Os2TaHf(1 1 0) slab (Fm-3m) by ML-r2SCAN -> specific surface energy 2.16 J m-2